compound, space group, case, method, remark, result
ordered In0.5GaAl0.5O3, C2/m, -, ML-r²SCAN, -, electron band mass 0.31 m_0
TmFe3(AcO3)4, R32, -, ML-r2SCAN+U and HSE06, -, static relative permittivity 35.7
a-Sn35Ga22Se43, -, -, ML-r²SCAN, a learned potential made the glass, ε_s 24.3
Y2ScInO, P4/mmm, -, ML-r²SCAN, -, plasma frequency 3.26 eV
ZnTiNb2O8, P-4m2, -, ML-HSE06, -, high-frequency dielectric constant ε_∞ 5.14
NiBi2/SiGe (110) contact, -, -, ML-r²SCAN, -, γ_int 0.36 J/m^2
C9H11FN2O5 (0001), P-3m1, from the bulk band edges, ML-HSE06, -, VBM depth below vacuum 6.77 eV
AgAsSe2 (10-14), R-3m, -, ML-RPBE, -, energy of hydrogen adsorption with the revised Perdew–Burke–Ernzerhof (RPBE) functional 0.51 eV